formula	theory	mass density [g cm⁻³]
a-Si–La–Ti–O (23 at.% Si, 9.1 at.% La, 2.8 at.% Ti and 65.2 at.% O)	an ML model of a learned potential	3.42
a-Ge–Al–O–N (26.4 at.% Ge, 10.8 at.% Al, 50.9 at.% O and 11.9 at.% N)	an ML model of a learned potential	3.55
a-Y–Si–Mg–La–O (17.9 at.% Y, 13.3 at.% Si, 3.8 at.% Mg, 3 at.% La and 61.9 at.% O)	an ML model of a learned potential	4.28
amorphous Ga46Si18Se36	an ML model of a learned potential	4.40